Learned estimates of DFT results for materials that may not exist (not calculations):

Task: estimate the ML-DFT (r2SCAN) result for Nb36NiH23 (niobium nickel hydride) (Pmm2).
Answer: rigidity modulus 67 GPa

Task: estimate the ML-hybrid DFT (HSE06) result for amorphous As56Sb11Si7S26 (remark: a learned potential made the glass).
Answer: predicted bandgap without tail states 1.8 eV

Q: What does ML-r2SCAN+rVV10 give for Cmcm CaAg(001) on Pnma Ru2Si(001) (remark: this method failed a lab check)?
A: The interfacial work of separation is 2.6 J m-2.

Q: What does ML-DFT (r2SCAN) give for V2MnB2 (vanadium manganese boride) (Immm)?
A: The plasma energy ħω_p is 3.6 eV.

Task: estimate the ML-DFT (r2SCAN) result for O6Sr2TeZn2 (C2/m).
Answer: hole eff. mass 1.5 m_e

Q: What does ML-DFT (r2SCAN) give for nickel arsenide (Imma)?
A: The predicted VBM–CBM gap is 0.0 eV.

Q: What does ML-RPBE give for a (01-11)-oriented surface of Ir2AlSi2 (iridium aluminum silicide) (P-3m1)?
A: The energy of hydrogen adsorption with the revised Perdew–Burke–Ernzerhof (RPBE) functional is -0.2 eV.

Q: What does ML-DFT (r2SCAN) give for Y3CAs (Cmcm)?
A: The bulk modulus is 85 GPa.